(0001)-oriented MgNb4S8 surface [P6_3/mmc] / an ML model of the study of adsorption in HSE06+D4 (starting from r2SCAN's structures) / adsorption energy ΔE_H calculated with HSE06+D4 -0.41 eV